compound  symmetry  theory  Poisson's ratio
CrIn3Co2O9  P-421m  ML-r2SCAN+U  0.316
Y4IrPtSe2  P2/m, #10  ML-r2SCAN+rVV10  0.305